Machine-learning estimates, not calculations

{"compound": "rock-salt LiI(111) on top of cubic CuI(111)A", "method": "ML-predicted r2SCAN+rVV10", "ideal work of separation [J m⁻²]": 0.58}
{"compound": "R-3m Bi(0001) on Cmc21 Sr2Nb2O7(010)", "method": "ML-predicted r2SCAN+rVV10", "remark": "this method failed a lab check: work of separation", "ideal work of separation [J m⁻²]": 0.33}